At the ML-r²SCAN+rVV10 level, Sb12H14CdBr4N2 [P2_1/c, No. 14] shows a cohesive energy of 2.7 eV/atom. According to ML-r²SCAN, MnPt8P2 [C2/m, No. 12] has a states at Fermi level of 0.40 per eV per atom. At the ML-r²SCAN level, Li3IrF7 [P4/mbm, No. 127] shows a cohesive energy of 4.1 eV/atom. According to ML-r²SCAN shifted to the HSE06 gap, K2HgBr8 [C2/m, No. 12] has an onset of direct absorption at 1 per μm of 2.7 eV.